Learned estimates of DFT results for materials that may not exist (not calculations):

- Y2MgBe2Ge2O10 (P21): ML-HSE06 estimated minimum direct band gap 5.97 eV
- NdFeOSeS (C2/m): ML-HSE06 (remark: 4f levels left out) estimated minimum direct band gap 1.64 eV
- RbLi3WO5 (rubidium lithium tungsten oxide) (No. 12): ML-r2SCAN estimated minimum direct band gap 4.34 eV
- RbLiCeF6 (rubidium lithium cerium fluoride) (No. 163): ML-r2SCAN estimated minimum direct band gap 3.35 eV
- Zn2NaBO4 (No. 82): ML-HSE06 estimated minimum direct band gap 4.49 eV
- CdSb7As3Se10 (No. 160): ML-HSE06 estimated minimum direct band gap 0.79 eV
- Ga3ScP4 (I-42m): ML-r2SCAN+rVV10 estimated minimum direct band gap 1.71 eV
- HgCs2GeTe4 (No. 6): ML-HSE06 estimated minimum direct band gap 1.21 eV
- Rb3AsSe3 (No. 198): ML-HSE06 estimated minimum direct band gap 3.11 eV
- ZnBaSiO4 (No. 33): ML-HSE06 estimated minimum direct band gap 5.44 eV
- Al5NP4 (No. 160): ML-r2SCAN+rVV10 estimated minimum direct band gap 1.58 eV
- KSnLaBr6 (P-31c): ML-HSE06 estimated minimum direct band gap 4.37 eV
- CrSbSe4O12 (No. 14): ML-HSE06 estimated minimum direct band gap 4.09 eV
- Y2AgF7 (yttrium silver fluoride) (No. 166): ML-HSE06 estimated minimum direct band gap 4.89 eV
- MgBaFCl3 (No. 71): ML-r2SCAN estimated minimum direct band gap 6.01 eV
- ZnSi7C24 (No. 137): ML-GW (G0W0@r2SCAN) estimated minimum direct band gap 1.92 eV
- CuRe2C8N8 (P-1): ML-HSE06 estimated minimum direct band gap 2.58 eV
- K3LaNd2O6 (potassium lanthanum neodymium oxide) (No. 164): ML-HSE06 (remark: 4f levels left out) estimated minimum direct band gap 5.02 eV
- RaSr2Cu6As6O24 (P21/m): ML-HSE06 estimated minimum direct band gap 3.97 eV
- ZnAsP (No. 160): ML-GW (G0W0@r2SCAN) estimated minimum direct band gap 1.83 eV
- CaNiGe3O8 (C2/m): ML-r2SCAN+U estimated minimum direct band gap 3.23 eV
- ZnMo4O12 (zinc molybdenum oxide) (No. 1): ML-HSE06 estimated minimum direct band gap 1.20 eV
- Ba4Zn2TeO5 (Pmm2): ML-HSE06 estimated minimum direct band gap 2.06 eV
- FrReO4 (francium rhenium oxide) (No. 60): ML-HSE06 estimated minimum direct band gap 5.68 eV
- MgSbS2Br (C2/m): ML-HSE06 estimated minimum direct band gap 2.72 eV
- C12H20N4O12Ge4 (No. 2): ML-HSE06 estimated minimum direct band gap 5.72 eV
- Pr2Si2Ge2CN6 (No. 9): ML-r2SCAN (remark: 4f levels left out) estimated minimum direct band gap 3.24 eV
- Sr2(O2)(OH)2 (R-3m): ML-HSE06 estimated minimum direct band gap 4.64 eV
- ZnPtMoO6 (zinc platinum molybdenum oxide) (No. 174): ML-r2SCAN estimated minimum direct band gap 1.57 eV
- CrV3O9 (chromium vanadium oxide) (No. 194): ML-HSE06 estimated minimum direct band gap 3.20 eV
- Tl3Mn2Li2CsCl11 (No. 5): ML-r2SCAN+U+rVV10 estimated minimum direct band gap 1.35 eV
- KBaNpO4 (potassium barium neptunium oxide) (No. 119): ML-HSE06 estimated minimum direct band gap 3.13 eV